# Approximate values from a learned model (not simulated directly)

At the ML-DD-RSH-CAM level, vanadium on the Sr site in Sr$_2$CuO$_2$Br in R$\bar{3}$m, no. 166 (remark: further charges may be stable) shows a donor level (+1/0) above E$_v$ of 2.9 eV. According to ML-DD-RSH-CAM, the $\mathrm{Zn_{i}}$ defect in CaZn$_2$O$_3$ in R$\bar{3}$m, no. 166 (remark: further charges may be stable) has a donor level (+1/0) above E$_v$ of 4.6 eV. At the ML-DFT-HSE06 level, the $\mathrm{Nb_{Hf}}$ defect in Ca$_6$HfO$_8$ in Fm$\bar{3}$m, no. 225 (remark: further charges may be stable) shows a donor level (+1/0) above E$_v$ of 4.3 eV. At the ML-DD-RSH-CAM level, the $\mathrm{Co_{Ga}}$ defect in ordered In$_{0.5}$Ga$_{0.5}$P in R3m, no. 160 (remark: further charges may be stable) shows a donor level (+1/0) above E$_v$ of 0.0 eV. At the ML-DFT-HSE06 level, the $\mathrm{Ag_{i}}$ defect in Cs$_5$NbS$_4$Br$_2$ in Amm2, no. 38 (remark: further charges may be stable) shows a donor level (+1/0) above E$_v$ of 2.6 eV. According to ML-r2SCAN with HSE06 band edges, the $\mathrm{W_{Nb}}$ defect in Mg$_6$NbO$_8$ in Cmmm, no. 65 (remark: further charges may be stable) has a donor level (+1/0) above E$_v$ of 1.5 eV. According to ML-r2SCAN with HSE06 band edges, the $\mathrm{O_{i}}$ defect in FrEuO$_2$ in P6$_3$/mmc, no. 194 (remark: further charges may be stable) has a donor level (+1/0) above E$_v$ of 0.5 eV. At the ML-r2SCAN with HSE06 band edges level, the $\mathrm{As_{Ge}}$ defect in ordered Ge$_{0.4375}$Si$_{0.5625}$ in Pm, no. 6 (remark: further charges may be stable) shows a donor level (+1/0) above E$_v$ of 1.0 eV. At the ML-DD-RSH-CAM level, the $\mathrm{Ho_{Ca}}$ defect in ilmenite-type calcium metastannate (remark: further charges may be stable; 4f levels left out) shows a donor level (+1/0) above E$_v$ of 6.2 eV. At the ML-DFT-HSE06 level, the $\mathrm{Mg_{i}}$ defect in MgWO$_4$·B$_2$O in P$\bar{1}$, no. 2 (remark: further charges may be stable) shows a donor level (+1/0) above E$_v$ of 2.5 eV. According to ML-DD-RSH-CAM, the $\mathrm{Co_{Si}}$ defect in Ba$_2$Si (dibarium silicide) in Pnma, no. 62 (remark: further charges may be stable) has a donor level (+1/0) above E$_v$ of 0.2 eV. At the ML-DFT-HSE06 level, the $\mathrm{Se_{In}}$ defect in ScIn$_3$Se$_6$ in P3m1, no. 156 (remark: further charges may be stable) shows a donor level (+1/0) above E$_v$ of 0.5 eV. At the ML-DD-RSH-CAM level, O vacancy in Al7O3N5 in R3m (remark: further charges may be stable) shows a donor level (+1/0) above E$_v$ of 2.7 eV. According to ML-DFT-HSE06, Br vacancy in La3O4Br in Cmcm (remark: further charges may be stable) has a donor level (+1/0) above E$_v$ of 4.0 eV. According to ML-r2SCAN with HSE06 band edges, the $\mathrm{W_{i}}$ defect in BeWN$_2$ in P6$_3$/mmc, no. 194 (remark: further charges may be stable) has a donor level (+1/0) above E$_v$ of 1.3 eV. At the ML-DFT-HSE06 level, the $\mathrm{Fe_{Mg}}$ defect in MgGeP$_2$ (magnesium germanium diphosphide) in I$\bar{4}$2d, no. 122 (remark: further charges may be stable) shows a donor level (+1/0) above E$_v$ of 0.2 eV. At the ML-r2SCAN with HSE06 band edges level, the $\mathrm{F_{O}}$ defect in Ca$_3$WO$_6$ (tricalcium tungstate) in R$\bar{3}$, no. 148 (remark: further charges may be stable) shows a donor level (+1/0) above E$_v$ of 3.8 eV. At the ML-r2SCAN+rVV10 with HSE06 band edges level, the $\mathrm{P_{S}}$ defect in BaS$_2$ (barium disulfide) in C2/c, no. 15 (remark: further charges may be stable) shows a donor level (+1/0) above E$_v$ of 0.5 eV. According to ML-DD-RSH-CAM, the $\mathrm{F_{O}}$ defect in NaLi$_3$SiO$_4$ in I4$_1$/a, no. 88 (remark: further charges may be stable) has a donor level (+1/0) above E$_v$ of 7.5 eV. At the ML-r2SCAN+rVV10 with HSE06 band edges level, the $\mathrm{S_{i}}$ defect in Li$_2$PoS$_3$ in P2$_1$/c, no. 14 (remark: further charges may be stable) shows a donor level (+1/0) above E$_v$ of 0.6 eV. At the ML-DD-RSH-CAM level, the $\mathrm{Si_{Al}}$ defect in ordered Ga$_{0.25}$Al$_{0.75}$N in Pm, no. 6 (remark: further charges may be stable) shows a donor level (+1/0) above E$_v$ of 5.7 eV. According to ML-r2SCAN+rVV10 with HSE06 band edges, the $\mathrm{I_{Se}}$ defect in SiSe$_2$ (silicon(IV) selenide) in Ibam, no. 72 (remark: further charges may be stable) has a donor level (+1/0) above E$_v$ of 1.5 eV. According to ML-DFT-HSE06, the $\mathrm{Mg_{Cu}}$ defect in CuZn$_2$GaSe$_4$ in I$\bar{4}$2m, no. 121 (remark: further charges may be stable) has a donor level (+1/0) above E$_v$ of 1.8 eV. According to ML-r2SCAN with HSE06 band edges, the $\mathrm{H_{i}}$ defect in In$_6$WO$_{12}$ in R$\bar{3}$, no. 148 (remark: further charges may be stable) has a donor level (+1/0) above E$_v$ of 3.6 eV.